Estimated by a model fitted to DFT

P-3m1 PtSe2(0001) on Pm-3n Mo3Ge(100)
functional: ML-predicted r2SCAN+rVV10
work of separation W_sep: 2.1 J/m^2

P4132 Nb3Al2C(100) on P4/mbm KAlF4(001)
functional: ML-predicted r2SCAN+rVV10
remark: this method failed a lab check: work of separation
work of separation W_sep: 0.5 J/m^2

CoAl (110) [Pm-3m] on top of BaMg2As2 (0001) [P-3m1]
functional: ML-predicted r2SCAN+rVV10
remark: this method failed a lab check: work of separation
work of separation W_sep: 1.5 J/m^2

W (100) [Im-3m] on top of Ag (111) [Fm-3m]
functional: ML-predicted r2SCAN+rVV10
work of separation W_sep: 3 J/m^2

PtP2 (100) [Pa-3] on top of Ba2NF (10-14) [R-3m]
functional: ML-predicted r2SCAN+rVV10
work of separation W_sep: 2.1 J/m^2

CoGe (100) [C2/m] on top of SnWO4 (010) [Pnna]
functional: ML-predicted r2SCAN+rVV10
remark: this method failed a lab check: work of separation
work of separation W_sep: 1.1 J/m^2

FeGa3 (001) [P4_2/mnm] on top of B (10-11) [R-3m]
functional: ML-predicted r2SCAN+rVV10
work of separation W_sep: 2.5 J/m^2

Pm (0001) [P6_3/mmc] on top of Al (100) [Fm-3m]
functional: ML-predicted r2SCAN+rVV10
work of separation W_sep: 2.5 J/m^2

CuAl2 (110) [I4/mcm] on top of Zr5Al3C (0001) [P6_3/mcm]
functional: ML-predicted r2SCAN+rVV10
work of separation W_sep: 3.8 J/m^2

Fm-3m Ag(110) on P6/mmm NdGa2(10-12)
functional: ML-predicted r2SCAN+rVV10
work of separation W_sep: 2.1 J/m^2

CsAu (110) [Pm-3m] on top of Zn2SnO4 (010) [Imma] [spinel (110)]
functional: ML-predicted r2SCAN+rVV10
work of separation W_sep: 1.1 J/m^2

Hf3Ge2 (100) [P4/mbm] on top of Cu2ZnSiS4 (010) [Pmn2_1]
functional: ML-predicted r2SCAN+rVV10
remark: this method failed a lab check: work of separation
work of separation W_sep: 2 J/m^2

Ta2C (01-11) [P-3m1] on top of Pt (110) [Fm-3m]
functional: ML-predicted r2SCAN+rVV10
work of separation W_sep: 5.2 J/m^2

Fm-3m Pb(111) on R-3m KTbS2(10-14)
functional: ML-predicted r2SCAN+rVV10
remark: this method failed a lab check: work of separation
work of separation W_sep: 0.5 J/m^2

TiAl3 (112) [I4/mmm] on top of HoTl (100) [Pm-3m]
functional: ML-predicted r2SCAN+rVV10
work of separation W_sep: 2.6 J/m^2

Pm-3m TmMg(110) on P63/mmc PdTe(0001)
functional: ML-predicted r2SCAN+rVV10
work of separation W_sep: 3.1 J/m^2

WC (11-20) [P-6m2] on top of Ca3V2O8 (11-2) [C2/m]
functional: ML-predicted r2SCAN+rVV10
remark: this method failed a lab check: work of separation
work of separation W_sep: 2 J/m^2

SrSnO3 (001) [Pnma] on top of YScO3 (001) [Pnma]
functional: ML-predicted r2SCAN+rVV10
work of separation W_sep: 3.3 J/m^2

TaRu (101) [P4/mmm] on top of WC (10-10) [P-6m2]
functional: ML-predicted r2SCAN+rVV10
work of separation W_sep: 5.2 J/m^2

LiPd (10-11) [P-6m2] on top of TbAs (100) [Fm-3m]
functional: ML-predicted r2SCAN+rVV10
work of separation W_sep: 1.8 J/m^2

Pm-3m FeCo(110) on Pm-3m BaSnO3(100)
functional: ML-predicted r2SCAN+rVV10
remark: this method failed a lab check: work of separation
work of separation W_sep: 2 J/m^2

PdTe (0001) [P6_3/mmc] on top of YSi (001) [Cmcm]
functional: ML-predicted r2SCAN+rVV10
work of separation W_sep: 2.9 J/m^2

Al (111) [Fm-3m] on top of BaCl2 (100) [Pnma]
functional: ML-predicted r2SCAN+rVV10
remark: this method failed a lab check: work of separation
work of separation W_sep: 0.4 J/m^2

Re (0001)–calcium hexaboride-structured YB6 (111) interface
functional: ML-predicted r2SCAN+rVV10
remark: this method has passed no lab check, and failed one on pairs that react
work of separation W_sep: 3.4 J/m^2